# Output of a DFT surrogate for real and hypothetical materials (not first-principles results)

* Mg2Ti2O7 in No. 2: ML-r²SCAN+U universal anisotropy index A^U 1.2
* YbFSi2 in No. 63: ML-r²SCAN universal anisotropy index A^U 0.6
* Co2Sc2CBi2 in I4/mmm: ML-r²SCAN universal anisotropy index A^U 4
* Ba2S5 in Cmcm: ML-r²SCAN+rVV10 universal anisotropy index A^U 1.0
* Y2Co6Bi4O15 in P6122: ML-r²SCAN+U universal anisotropy index A^U 0.6
* Ru5Y3 in No. 65: ML-r²SCAN universal anisotropy index A^U 0.7
* Ti2Ni2Cu2InGa in No. 115: ML-r²SCAN universal anisotropy index A^U 1.9
* Ti2CuTc in No. 166: ML-r²SCAN universal anisotropy index A^U 0.3
* Ca4Ag2Ni3 in No. 139: ML-r²SCAN universal anisotropy index A^U 0.4
* Y3CuAl2 in P4/mmm: ML-r²SCAN universal anisotropy index A^U 1.1
* Sr2PtCuAl4 in No. 38: ML-r²SCAN universal anisotropy index A^U 0.7
* Ca2Mn3FeCo4 in P-4m2: ML-r²SCAN universal anisotropy index A^U 0.5
* Sc7Mg3 in No. 71: ML-r²SCAN universal anisotropy index A^U 2.0
* Nb2S5 in P2/m: ML-r²SCAN+U universal anisotropy index A^U 5
* Ga15TcON15 in Cm: ML-r²SCAN universal anisotropy index A^U 0.17
* SbAl7 in No. 137: ML-r²SCAN universal anisotropy index A^U 0.15
* Co5Sn4In in No. 123: ML-r²SCAN universal anisotropy index A^U 0.17
* ScHf2TiP4 in No. 10: ML-r²SCAN universal anisotropy index A^U 0.8
* NdOs4In12 in No. 204: ML-r²SCAN universal anisotropy index A^U 0.4
* Ti6BeZn2 in P-62m: ML-r²SCAN universal anisotropy index A^U 0.25
* Ag2Rh3Si in No. 65: ML-r²SCAN universal anisotropy index A^U 1.5
* UCsGa in No. 166: ML-r²SCAN universal anisotropy index A^U 2.1
* TbCrRh4Ga2 in No. 123: ML-r²SCAN universal anisotropy index A^U 0.5
* TaMoBC in No. 63: ML-r²SCAN universal anisotropy index A^U 0.14
* CsPdBr3 in No. 72: ML-r²SCAN+rVV10 universal anisotropy index A^U 2.0
* BaHgGeSe4 in No. 40: ML-r²SCAN+rVV10 universal anisotropy index A^U 0.4
* Na2Zn(OH)4 in No. 33: ML-r²SCAN universal anisotropy index A^U 0.24
* WMn4Cu27 in No. 160: ML-r²SCAN universal anisotropy index A^U 0.4
* NdNiAu2 in No. 38: ML-r²SCAN universal anisotropy index A^U 0.7
* Sr2Pd4AuAs3 in P-4m2: ML-r²SCAN universal anisotropy index A^U 1.0
* NiZnMoF7 in No. 14: ML-r²SCAN+U universal anisotropy index A^U 2.6
* La4ZnAu3 in No. 6: ML-r²SCAN universal anisotropy index A^U 1.2